Neural-network predictions for materials that may not exist (not first-principles results)

With ML-DFT (r2SCAN), we obtain for Sr2MnSb2 (0 1 2) (space group Pnma, #62) (from the bulk band edges) an ionization potential of 3.61 eV.